Machine-learned estimates follow: all values approximate what the named method would give, and none is a calculation or measurement. Some random noise has been added.

ML-r2SCAN predicts the film-substrate work of separation (including relaxation, with the impurity remaining on the surface where it is more stable) for an overlayer of Mg(0001) on rock salt-type TiN(001) with 8.1e14 S atoms per square centimetre at the buried interface (remark: not checked against measurements) to be 0.40 J/m2.
In ML-r2SCAN+rVV10, the interfacial work of separation associated with a layer of Cr(110) on a substrate of rock salt-type VC(110) with a sheet density of 1.1e15 C atoms per cm² sandwiched between them (remark: this method has passed no lab check, and failed one on pairs that react) is 3.2 J/m2.
Method: ML-HSE06; property: stepwise interstitial binding energy; structure: an interstitial Co atom attached to a monovacancy with one Be substituted in its first shell in Ge (germanium) (remark: all defects neutral); value: about 2.73 eV.
Method: ML-r2SCAN; property: work of adhesion (energy per area to part the interface into relaxed surfaces, leaving the impurity where the energy is lower); structure: Au(001) deposited over 7.9e14 atoms/cm² of H on antifluorite-type Li₂O(110) (remark: not checked against measurements); value: about 0.8 J/m2.
The ML-r2SCAN functional places the best-site segregation energy (interface minus semiconductor interior) for Al on a host lattice site in the interfacial region of Hf₅Ge₃ (Mn5Si3 type)/Si(001) (remark: an idealized interface) at -1.0 eV.
According to ML-r2SCAN, the work of separation (relaxed, with the impurity staying on whichever surface gives the lower energy) for In(101)/rock salt-type ZrC(001) with O at a coverage of 1.08 ML between film and substrate (remark: not checked against measurements) equals 1.2 J/m2.
For a system consisting of the (C_Ge + Sb_Ge) complex in Ge, the ML-HSE06 pair binding energy (> 0 is attractive) for neutral pair from neutral constituents is about 0.7 eV.
ML-r2SCAN predicts the segregation energy (energy change on moving the dopant from inside the semiconductor to its most stable interface site) for one B atom in an interstitial position at the junction of Hf₅Si₃ and Si(111) (remark: an idealized interface) to be -3.0 eV.
If you need the relaxed work of separation (impurity left on the energetically preferred surface) for Pd(001) on lithiophosphate-type Li₃PO₄(010) with an amount of Mn equivalent to 0.83 ML where the two meet (remark: not checked against measurements), ML-r2SCAN gives 0.9 J/m2.
The binding energy E_b (neutral pair from neutral constituents, positive if bound) obtained with ML-HSE06 for a sodium–nitrogen defect pair (Na_i–N_i) in CuAu-type InGaAs2 (an ordered alloy) is 1.4 eV.
Using ML-HSE06, we find that the pair binding energy (isolated defects minus complex) for neutral defects for Bi on O's site next to interstitial Sc in HfO2 (Pca21) is 2.5 eV.
If you need the binding energy (positive if they attract) (between neutral defects) for interstitial Ag next to interstitial H in zinc-blende SiGe (F-43m, an ordered alloy), ML-HSE06 gives 0.72 eV.
Here the E_bind for neutral defects (isolated defects minus complex) for Ga on Si's site next to O on Si's site in zinc-blende SiGe (F-43m, an ordered alloy) is given by ML-HSE06 as about 1.0 eV.
Going by ML-HSE06, the binding energy of the complex (positive = bound) for neutral defects for Co on Si's site next to interstitial Co in zinc-blende SiGe (F-43m, an ordered alloy) should be 1.9 eV.
The interface segregation energy (lowest-energy interface site minus semiconductor bulk site) that ML-r2SCAN assigns to an interface between IrSi (MnP type) and SiGe(001) containing the N-on-Si substitution (remark: an idealized interface) is -1.5 eV.
